Surrogate-model predictions for possibly hypothetical materials (not first-principles results):

Mg$_2$Al$_8$Pd$_9$Rh$_3$ in No. 163 / ML-r²SCAN / plasma frequency 4.81 eV
Mn$_6$ZnSn in No. 123 / ML-r²SCAN / plasma frequency 3.29 eV
IrPt$_3$In$_2$ in No. 26 / ML-r²SCAN / plasma frequency 3.23 eV
PtGaAl$_4$ in No. 123 / ML-r²SCAN / plasma frequency 5.75 eV
CoAg$_3$ in No. 136 / ML-r²SCAN / plasma frequency 5.04 eV
Ca$_2$RhSi in No. 160 / ML-r2SCAN+rVV10 / plasma frequency 4.55 eV
Zr2Cr3Ir in I-4 / ML-r²SCAN / plasma frequency 2.02 eV
Ta10C3Bi4 in I4/mmm / ML-r2SCAN+rVV10 / plasma frequency 3.69 eV
Sr3AuIn in C2/m / ML-r²SCAN / plasma frequency 2.38 eV
Tc$_5$GaP in No. 123 / ML-r²SCAN / plasma frequency 5.21 eV
ScFeSi in No. 62 / ML-r²SCAN / intraband plasma energy at the r2SCAN level 1.82 eV
Cu$_6$Zn$_6$Mg in No. 191 / ML-r²SCAN / plasma frequency 6.46 eV
Ba$_3$MgSc$_3$Se$_8$ in No. 156 / ML-r²SCAN / plasma frequency 1.73 eV
CaP$_5$ in No. 11 / ML-r²SCAN / plasma frequency 1.91 eV
Y$_2$CrAl in No. 65 / ML-r²SCAN / plasma frequency 2.52 eV
Hf$_2$TiAuN in No. 123 / ML-r²SCAN / plasma frequency 3.10 eV
Ti$_5$Co$_7$ in No. 164 / ML-r²SCAN / plasma frequency 2.22 eV
TaReSi in No. 46 / ML-r²SCAN / plasma frequency 1.77 eV
Zr2Zn2Rh in I4/mmm / ML-r²SCAN / plasma frequency 3.70 eV
AcMg9Ag2Sn2Ir in I41/amd / ML-r²SCAN / plasma frequency 2.83 eV
Zr$_4$Ti$_8$Nb$_4$As$_2$Se$_9$ in No. 12 / ML-r2SCAN+rVV10 / plasma frequency 2.18 eV
Mg2Rh2Zn3 in C2/m / ML-r²SCAN / plasma frequency 5.17 eV
La$_6$Nb$_5$Se in No. 12 / ML-r2SCAN+rVV10 / plasma frequency 2.42 eV
Y$_2$MgSnN in No. 123 / ML-r²SCAN / plasma frequency 3.63 eV